Compound  Symmetry  Theory  Result
K2Y2Bi2Se  I4/mmm  ML-r2SCAN+rVV10  ε2^inter(3 eV) 8.5
Ibam Ba2ZnSb2(010) grown on Fd-3m C(100)  -  ML-r2SCAN+rVV10  interfacial dipole shift -3.03 eV
Ti3SiSn2Ge2Pd  P-6m2  ML-r2SCAN  density of states at the Fermi level with spin-orbit coupling 0.552 per eV per atom
Cu4SnLa3  P4/mmm  ML-r2SCAN  ε2^inter(1.5 eV) 19.4
VPa4Sr7F44  P1  ML-r2SCAN  magnetic energy difference ΔE = E_other − EFM (lowest-energy other order) 0 meV per magnetic atom
TcReS4  P-1  ML-r2SCAN with spin–orbit coupling  r2SCAN Eg w/ SOC 1.02 eV
Ag22Ta2Hf3Y3  P4/mmm  ML-r2SCAN  reflectance at 450 nm 47.4 %
P6/mmm YSi2(10-10) grown on I4_122 CdAs2(110)  -  ML-r2SCAN+rVV10  interfacial dipole shift 0.67 eV